Estimates for ideal, clean interfaces

| Crystal | Functional | Remark | Work of separation W_sep [J m⁻²] |
|---|---|---|---|
| PrPt2(110)/rhombohedral LaAlO3(11-20) interface | estimated r2SCAN+rVV10 | this method failed a lab check: work of separation | 2.05 |
| P4/nmm LaCuOSe(102) on F-43m Li2AgSb(110) | estimated r2SCAN+rVV10 | - | 0.9 |
| Ir(111) on Si2N2O(010) (sinoite structure) | estimated r2SCAN+rVV10 | this method failed its lab check | 2.32 |
| SrAg5(0001)/InGaN2(010) [wurtzite (10-10)] interface | estimated r2SCAN+rVV10 | this method failed a lab check: work of separation | 1.98 |
| CoGe(110)/LaH2(111) interface | estimated r2SCAN+rVV10 | - | 2.18 |
| CeO2(110) (fluorite type) covered by CuZn(110) | estimated r2SCAN+rVV10 | this method failed a lab check: a work of adhesion's change between two substrates | 1.43 |
| P-3m1 TiTe2(0001) on Fm-3m LuS(100) | estimated r2SCAN+rVV10 | - | 0.98 |
| CoSi2(111)/Ti2O(0001) interface | estimated r2SCAN+rVV10 | - | 4.46 |
| Cmcm ScGe(111) on Pm-3m TlCl(110) | estimated r2SCAN+rVV10 | this method failed a lab check: work of separation | 0.82 |
| Li2S(111)/RuGe(100) interface | estimated r2SCAN+rVV10 | - | 0.99 |
| Li(110) on PtSi(011) (MnP structure) | estimated r2SCAN+rVV10 | this method has passed no lab check, and failed one on pairs that react | 2.46 |
| La2O3(0001) (A-type sesquioxide type) covered by K(110) | estimated r2SCAN+rVV10 | this method failed a lab check: a work of adhesion's change between two substrates | 0.38 |
| Al(111) on TaN-ended TaN(11−21) (ε-TaN structure) | estimated r2SCAN+rVV10 | this method has passed no lab check, and failed one on pairs that react | 2.5 |
| P6/mmm YCu5(10-10) on Fm-3m ScSe(100) | estimated r2SCAN+rVV10 | - | 1.42 |
| Au(111)/cubic CuI(111)B interface | estimated r2SCAN+rVV10 | this method failed a lab check: work of separation | 0.63 |
| I-4 Ni3P(110) on Pmmn TaNi3(001) | estimated r2SCAN+rVV10 | - | 3.53 |